compound & space group & case & method & remark & result \\
\hline
orthorhombic CaCrRhO₄ & #74 & absolute temperature 300 K & ML-r2SCAN+U & - & phonon thermal conductivity of the isotopically pure crystal 16.9 W m⁻¹ K⁻¹ \\
BaSnS2 & P21/c & at 300 K & ML-r2SCAN+rVV10 & - & phonon thermal conductivity of the isotopically pure crystal 1.32 W m⁻¹ K⁻¹ \\
tetragonal MgGa₂Te₂ & #141 & - & ML-r2SCAN+rVV10 & - & shear modulus 17.4 GPa \\
rhombohedral Sr₆Nb₇O₂₁ & #148 & (101̄1) slab & ML-r2SCAN+rVV10 & - & surface energy σ 1.57 J/m^2 \\
W & - & dilute Ga impurity & ML-r2SCAN & - & enthalpy of solution from the pure element 0.75 eV \\
monoclinic TlIn₃Ga₂Se₆O₃ & #14 & - & ML-r2SCAN+rVV10 & - & average electron effective mass 0.204 m_0 \\
LiF (100) on a SiO₂ (100) [I4̄2d] substrate, fit 2 & - & - & ML-r2SCAN+rVV10 & this method failed a lab check & work of separation 1.18 J/m^2 \\
tetragonal SrSnOsAs₂ & #119 & - & ML-HSE06 & - & predicted band gap Eg 0.00 eV \\